The numbers that follow are not calculations or measurements: all are machine-learned estimates of what the specified method would give. Some random noise has been added.

According to ML-r2SCAN, the interface segregation energy (referenced to the dopant inside the semiconductor, negative if the best interface site attracts it) for interstitial N in the interfacial region of amorphous CaO/Si(001) (remark: an idealized interface; a learned potential made the glass) equals -1.22 eV.
With exchange and correlation described by ML-r2SCAN, the interfacial dopant segregation energy for the Pt_i defect at an interface site in the WN (WC type)/Si(110) stack (remark: an idealized interface) is -0.71 eV.
The value we adopt for the ML-r2SCAN interface segregation energy (lowest-energy interface site minus semiconductor bulk site) of the Pd_i defect at the interface of Ge(111) with an overlayer of WNi4 (remark: an idealized interface) is -1.83 eV.
The best-site segregation energy (interface minus semiconductor interior) that ML-r2SCAN assigns to the Ti/SiGe(001) heterointerface hosting Sn at a site normally held by Si (remark: an idealized interface) is 0.1 eV.
For the interfacial dopant segregation energy of one Mg atom in place of a host Ge atom at the interface of Ge(110) with an overlayer of Zr3Si2 (U3Si2 type) (remark: an idealized interface), ML-r2SCAN yields -1.65 eV.
Next is Cu at an interstitial site at the interface between GdSi (FeB type) and Si(110) (remark: an idealized interface), where ML-r2SCAN puts the segregation energy (energy change on moving the dopant from inside the semiconductor to its most stable interface site) at about -1.3 eV.
Estimated interfacial dopant segregation energy for substitutional Bi on the Si site at the buried interface of amorphous B0.9Hf0.1O1.55-covered Si(001) (remark: an idealized interface; a learned potential made the glass) (ML-r2SCAN): -0.58 eV.
System: the Nb3Ge/Si(111) heterointerface hosting Fe at an interstitial site (remark: an idealized interface); functional: ML-r2SCAN; interfacial dopant segregation energy: -2.6 eV.
With the ML-r2SCAN functional, the dopant segregation energy (best interface site relative to the semiconductor interior, negative if the interface is preferred) for a single Pd interstitial at the junction of Sr and Si(001) (remark: an idealized interface) works out to -2.0 eV.
If you need the bulk-to-interface segregation energy for an extra Sc atom between lattice sites sitting between the WC film and the Si(111) surface (remark: an idealized interface), ML-r2SCAN gives -0.9 eV.
Applied to an interface between amorphous SiO1.22N0.52 and SiGe(001) containing the Mo interstitial (remark: an idealized interface; a learned potential made the glass), ML-r2SCAN gives the dopant segregation energy (positive if the dopant prefers the semiconductor interior to every interface site) as -0.9 eV.
